Estimated by a model fitted to DFT

estimated HSE06 run on monoclinic HfO2, Ni on Hf's site next to Sc on Hf's site finished: binding energy (positive if they attract) (Ni_Hf(+1) + Sc_Hf(-1) → Ni_Hf–Sc_Hf(0)) = 0.5 eV